Estimates, from a fitted model

ML-estimated band gap [electronvolts]
La2TiMnO6: 1.80
Ga2SnGe0.97Si0.03S6: 2.16
Ga0.85Al0.15P: 2.30
BeCdO0.7Te1.3: 1.66
KNb0.9Ta0.1O3: 3.21
NaCe4Sn2SbS12: 1.64
Hg1.8Zn0.2GeSe4: 1.24
Cs3Sb1.32In0.68F9: 5.04